Rough figures, taken from calculations and perturbed at random.

Note on Bi in the Mo matrix (T = 450 K): segregation energy at the deepest site with approximate r2SCAN is -2.1 eV.
The value we adopt for the approximate r2SCAN+rVV10 with HSE06 band edges electron barrier from the lower sheet into the upper of the 2D heterostructure ZrNBr/Bi2Te3 is about 0.64 eV.
Q: What is the approximate r2SCAN+rVV10 with HSE06 band edges hole barrier from the lower sheet into the upper for the 2D heterostructure SnSe2/WSe2 (remark: this method failed a lab check: barrier for holes)? A: 1.27 eV.
The approximate r2SCAN data give the lowest energy found relative to the nearest pair (charge -1, 3.56 Å apart) for As on C's site next to Be on C's site in C (Fd-3m) as 0.8 eV.
What does approximate HSE06 give for the binding energy (positive if they attract) (Fermi level at mid-gap) of a defect pair of phosphorus on the nitrogen site and the nitrogen vacancy in wurtzite gallium(III) nitride? about 0.4 eV.
With exchange and correlation described by approximate PBE0, the binding energy (positive if they attract) (C_O(-2) + v_O(+1) → C_O–v_O(-1)) for a defect pair of carbon on the oxygen site and the oxygen vacancy in baddeleyite (zirconium oxide) is 0.9 eV.
If approximate r2SCAN is used for Ge in place of Al or Ga at the interface of Al0.25Ga0.75N on GaN(0001) (2.85×10¹⁴ per cm²), the resulting segregation energy (from the interior of Al0.25Ga0.75N) is about 0.0 eV.
Our approximate r2SCAN estimate of the segregation energy (from the interior of Al0.5Ga0.5As) for iron sitting on aluminum or gallium sites where the Al0.5Ga0.5As layer meets the underlying GaAs(001) (1.56 x 10^14 cm^-2) is about 0.01 eV.
Turning to cubic BaMoO3 (111) on orthorhombic SrCO3 (100) (remark: this method failed a lab check: a barrier's change between two metals on one substrate), the approximate r2SCAN+rVV10 with HSE06 band edges electron barrier amounts to about 1.4 eV.
Within the approximate r2SCAN+rVV10 approximation, the work of separation for a bcc Mo (110)/orthorhombic SrBi2Ta2O9 (100) junction (remark: this method failed a lab check: work of separation) takes the value about 3.43 J/m².
Result for vacancy-mediated platinum diffusion on the titanium sublattice in hcp titanium, approximate r2SCAN level, activation energy of diffusion: 3.22 eV.
Method: approximate HSE06; property: metastable transition level below conduction band (+1/0); structure: a defect pair of beryllium on the gallium site and the oxygen vacancy in β-gallia (C2/m, No. 12); value: -0.07 eV.
According to approximate HSE06, the transition level below conduction band (-1/-2) for a defect pair of hafnium on the aluminum site and magnesium on the aluminum site in corundum (aluminium oxide) equals about 0.2 eV.
The entry for interstitial gallium diffusion in rhombohedral yttrium oxide fluoride (3+ charge state) (remark: In r2SCAN a form with the displaced host atom further from the guest, or the host further rearranged, lies up to 0.4 eV below the lowest compact form; In r2SCAN the search met a form with two or more host atoms on other elements' sites, 2.1 eV under the path's top) records the approximate HSE06 migration barrier (within the (0 0 1) plane) as about 1.99 eV.
The short answer is that the approximate r2SCAN transition level above valence band (+1/-1) for a defect pair of fluorine on the oxygen site and magnesium on the hafnium site in HfZrO4 (hafnium zirconate) (Pc, No. 7, ordered alloy) (remark: the host may rearrange around F_O–Mg_Hf(+1)) is 0.47 eV.
Note that the approximate r2SCAN transition level above valence band (+1/0) for a defect pair of fluorine on the oxygen site and zirconium on the lanthanum site in hexagonal lanthanum(III) oxide is 4.10 eV.
